Approximate values: calculated results with some random noise added.

The approximate r2SCAN data give the E_mig for 3D diffusion for the Ga–vacancy pair moving on the Al sublattice in corundum Al₂O₃ (No. 167, q = -3) as about 2.15 eV.
Within the approximate r²SCAN+rVV10 with HSE06 band edges approximation, the VBO (Ba₄As₂O − GaSb) for a film of Ba₄As₂O(001) (I4/mmm) on gallium antimonide (110) (F4̄3m) takes the value about -0.87 eV.
Next is crystalline Hf₃AlN₄/amorphous zirconia (remark: a learned potential made the glass; doubtful), where approximate r²SCAN with HSE06 band edges puts the hole injection barrier at about 3.56 eV.
The approximate HSE06 data give the (+5/+4) transition level above the valence band for Ca_{La}-N_{O} in rhombohedral perovskite AlLaO₃ (remark: Ca_La–N_O(+5) may not be converged) as about -0.1 eV.
The approximate r²SCAN+rVV10 with HSE06 band edges number for the CBO (CaFI − CdBr₂) of 1L-CaFI/1L-cadmium bromide is about 1.51 eV.
The table lists the approximate r2SCAN migration barrier ΔE_m in all three dimensions (upper limit) for Siᵢ migration in polar orthorhombic HfO₂ (No. 29, q = +4) as 4.04 eV.
If approximate r²SCAN+rVV10 with HSE06 band edges is used for 1L-germanium monosulfide/1L-molybdenum disulfide (remark: this method failed a lab check: barrier for holes), the resulting VBO (MoS₂ − GeS) is -0.3 eV.
In approximate HSE06, the metastable (+1/0) donor level below the conduction band associated with O on As's site next to Se on As's site in zinc-blende GaAs (F-43m) (remark: the host may rearrange around O_As–Se_As(0)) is about 1.1 eV.
For Mo migration by the interstitial mechanism in InP (F-43m, zinc-blende, charge +1, unpaired electrons: 5) (remark: The test that the top is a first-order saddle didn't settle), approximate r2SCAN gives the E_mig for 3D diffusion as 1.70 eV.
We report the approximate r2SCAN lowest total energy found for defects 4.37 Å apart minus that of the nearest pair in the 0 charge state for Be_{Al}-Ti_{Al} in aluminum nitride (AlN) as about 0.44 eV.
Method: approximate HSE06 + SOC; property: VBO (In₀.₁₈₇₅Al₀.₀₆₂₅Ga₀.₇₅N − GaN); structure: the In₀.₁₈₇₅Al₀.₀₆₂₅Ga₀.₇₅N/gallium nitride heterojunction, strained to GaN (101̄0) (remark: this method failed a lab check: barrier for holes); value: -0.01 eV.
If approximate r2SCAN is used for the Nb–vacancy pair moving on the Ir sublattice in Ir, the resulting vacancy formation energy (E_vf) is about 2.27 eV.
For a-Ti₀.₃₃Si₀.₆₇/Si interface model 2 with Ga_Si in plane 2 (site 1, 4 Si in the first shell), approximate HSE06 + SOC gives the electron SBH shift as about 0.06 eV.
For a system consisting of N on O's site next to a vacancy of O in ZrSiO4 (I41/amd), the approximate r2SCAN metastable (-2/-3) triple acceptor level above the valence band is 5.9 eV.
With exchange and correlation described by approximate HSE06, the E_mig for 3D diffusion for Pᵢ migration in bixbyite O₃Sc₂ (No. 206, q = +5) (remark: r2SCAN's barrier changed by -0.66 eV from the smaller supercell to the larger, so it may not be converged in the cell's size) is 2.1 eV.
For the VBO (PbHfO₃ − BaZrO₃) of the lead hafnate/barium zirconate heterojunction, strained to LaInO₃ (001), approximate dielectric-dependent hybrid + SOC yields 1.00 eV.
Approximate r2SCAN puts the E_mig for 3D diffusion for Pᵢ migration in rhombohedral AlLaO₃ (No. 167, q = +5) (remark: r2SCAN's barrier changed by +0.54 eV from the smaller supercell to the larger, so it may not be converged in the cell's size) at 1.28 eV.
